Approximate values from a learned model for materials that may not exist

Compound	Symmetry	Case	Functional	Remark	Result
Ca3OSe2	C2/c	-	ML-HSE06 with spin-orbit coupling where it matters, averaged at 300 K, over all directions	-	average effective mass of holes with the HSE06 hybrid functional 1.0 m_e
nickel copper carbide (Ni2CuC2)	R-3m	-	ML-r2SCAN+rVV10	-	enthalpy of formation 0.2 eV atom⁻¹
monolayer ZrSe2 on Tl(0001)	-	-	ML-r2SCAN+rVV10 with HSE06 band edges	this method failed a lab check	Schottky barrier height for electrons 0.2 eV
Na3ZnTa2Sb2O12	P-1	-	ML-r2SCAN	-	incompressibility 129 GPa
HfZr6GeTe7	Amm2	(031) surface	ML-PBEsol	-	vacuum work function 4.0 eV
strontium tin oxide (Sr4SnO6)	R-3c	migration of the strontium vacancy, ion charge: 2, path: the easiest	ML-r2SCAN on a learned potential's paths	-	barrier height for migration 1.4 eV
iron chromium oxide (Fe3CrO6)	R-3	-	ML-r2SCAN	-	enthalpy of formation -1.9 eV atom⁻¹
thorium zirconium nitride (Th2ZrN3)	P-3m1	-	ML-r2SCAN	-	incompressibility 205 GPa
amorphous Co52Mg28Ge11Si9 oxide	-	-	ML-r2SCAN+rVV10	a learned potential made the glass	formation energy -2.2 eV atom⁻¹
Mg3Pb2 intermetallic	Fm-3m	Pb_Mg + Mg_Pb antisite pair, charge: 0	ML-r2SCAN	-	antisite pair formation energy (nearby sites) 1.2 eV
R-3m RbLuSe2(0001) on P4mm BaTiO3(110)	-	-	ML-r2SCAN+rVV10 with HSE06 band edges	-	VBO (RbLuSe2 − BaTiO3) 3.2 eV
SmNbO4	C2/c	(010) surface, from the bulk band edges	ML-r2SCAN	4f levels left out	IP 7.6 eV
Ba0.5Pb0.5Zr0.5Ge0.5O3–CaTiO3 heterointerface, (001) orientation, at the in-plane lattice constant of BiGaO3	-	-	an ML model of a dielectric-dependent hybrid+SOC	this method failed a lab check	CBO (CaTiO3 − Ba0.5Pb0.5Zr0.5Ge0.5O3) -1.0 eV
La8Ir3PTe4	R-3m	-	ML-r2SCAN+rVV10	-	Drude plasma energy ħΩ_p 2.3 eV
MgNi2Ga2 intermetallic	P-3m1	(01-12) slab	ML-RPBE	-	RPBE adsorption energy of H -0.4 eV
CuZnS(AsS4)	Pnnm	-	ML-r2SCAN	-	effective mass of a hole (m*_h) 1.4 m_e